Estimates, from a fitted model

For each compound: ML-estimated bandgap [eV]; ML-estimated Debye θ [kelvins]; ML-estimated heat conductivity [W/(m K)]
CeBrO is 3.1, 250, 2.46
Ca2NiSeO6 is 3.6, 490, 2.75
Rb2GaAlTe4 is 1.9, 150, 0.82
SrNd4Ti4ReO17 is 2.1, 470, 1.52
Tl2SnBr6 (No. 225) is 2.8, 120, 0.496
Ce2PdMnO6 is 1.2, 370, 2.89
Bi2SI1.75Br0.25O11 is 3.7, 230, 0.90
ZrSe0.15S1.85 is 1.6, 270, 4.82
Sr3Sn(AsSe4)2 is 1.2, 200, 0.497
BiS0.47Se0.53I is 1.3, 130, 0.57
Cd0.56Zn0.44O is 2.9, 350, 7.4
BaIn2PdSe5 is 1.4, 190, 0.76
RbAg2AsS4 is 2.4, 200, 0.486
ZnGa2GeSe6 is 2.3, 240, 1.61
Ho3LuO6 is 5.4, 380, 6.8
CdBiSe3 is 0.9, 170, 0.61
Ga2SiSrTe6 is 1.3, 180, 0.62
BaMg2As2 (No. 139) is 1.5, 320, 4.58
TeO is 2.2, 220, 4.32
Ti0.96Zr0.04O2 is 3.2, 720, 5.2
LaMo6S15Cl9 is 1.9, 190, 1.42
Ni0.62Zn0.38O (P63mc) is 3.5, 520, 8.9
Na3Tl2Cl5 is 4.6, 190, 0.65
Mg(GdTe2)2 is 1.6, 180, 1.30
KCoSb is 0.39, 190, 4.39
Sr6HoCrPb3O15 is 2.2, 320, 1.19
Pr0.9La2.1Sb5O12 is 3.2, 300, 1.28
Sr1.95Eu0.05PbO4 (No. 55) is 1.9, 340, 1.72
Ga0.94Cu1.06Se2.65 is 1.3, 230, 2.55
CuHgAsS3 (Cc) is 1.5, 210, 0.66
Y0.08Ho0.92CuZnSe3 is 1.8, 230, 1.07
EuHS is 1.9, 280, 2.91